ML-DFT-r2SCAN predicts that CaAg2Au (Cmcm, no. 63) has a reflectivity for light of wavelength 450 nm of 66.7 %. ML-DFT-r2SCAN predicts that CePr6Al3B2Ir12 (Cmmm, no. 65) has a reflectivity for light of wavelength 450 nm of 47.3 %. ML-r2SCAN+rVV10 gives Ni5GeSe6 (C2/m) a reflectivity for light of wavelength 450 nm of 45.1 %. ML-DFT-r2SCAN gives Ba12Ga27Cu8Ir9 (P3m1, no. 156) a reflectivity for light of wavelength 450 nm of 47.7 %. ML-DFT-r2SCAN gives Mg2Au2Zn (C2/m, no. 12) a reflectivity for light of wavelength 450 nm of 72.1 %. ML-DFT-r2SCAN gives SrHf3Ni8 (P3m1) a reflectivity for light of wavelength 450 nm of 56.4 %. ML-DFT-r2SCAN gives CuCdRu (F-43m) a reflectivity for light of wavelength 450 nm of 62.6 %. ML-DFT-r2SCAN predicts that PdPt5Cu6 (P2/m, no. 10) has a reflectivity for light of wavelength 450 nm of 57.9 %. ML-DFT-r2SCAN gives ZrSiSb (P4/nmm, no. 129) a reflectivity for light of wavelength 450 nm of 51.5 %. ML-DFT-r2SCAN predicts that Hf2NbC (R-3m, no. 166) has a reflectivity for light of wavelength 450 nm of 44.0 %. ML-DFT-r2SCAN gives Cu17Ni3SbIr7 (R-3m, no. 166) a reflectivity for light of wavelength 450 nm of 58.7 %. ML-DFT-r2SCAN gives ScInGaCo3 (P-6m2, no. 187) a reflectivity for light of wavelength 450 nm of 49.1 %. ML-DFT-r2SCAN gives ZnAgIn (Pmma) a reflectivity for light of wavelength 450 nm of 79.9 %. ML-DFT-r2SCAN gives HfRh3 (Pm-3m) a reflectivity for light of wavelength 450 nm of 44.8 %. ML-DFT-r2SCAN gives Ba2YSi3Rh6 (P4_2mc, no. 105) a reflectivity for light of wavelength 450 nm of 43.9 %. ML-DFT-r2SCAN gives Eu2PdAg (Amm2) a reflectivity for light of wavelength 450 nm of 47.2 %. ML-DFT-r2SCAN gives Ca4Y2Mg9Zn9 (C2/m, no. 12) a reflectivity for light of wavelength 450 nm of 63.4 %. ML-DFT-r2SCAN predicts that AlNi18SbAu4 (R3m) has a reflectivity for light of wavelength 450 nm of 57.8 %. ML-DFT-r2SCAN gives BaZr12Ni2Ru21Pt2 (I4/mmm, no. 139) a reflectivity for light of wavelength 450 nm of 53.8 %. ML-DFT-r2SCAN gives SmZrCu4 (F-43m) a reflectivity for light of wavelength 450 nm of 50.6 %. ML-DFT-r2SCAN gives BaAu4Al (Imm2, no. 44) a reflectivity for light of wavelength 450 nm of 55.5 %. ML-DFT-r2SCAN predicts that W2MoAl4B2 (C2) has a reflectivity for light of wavelength 450 nm of 44.5 %. ML-DFT-r2SCAN gives YbRu2Si2 (I4/mmm) a reflectivity for light of wavelength 450 nm of 41.6 %. ML-DFT-r2SCAN gives Ni6ZnBi (P-6m2, no. 187) a reflectivity for light of wavelength 450 nm of 52.7 %.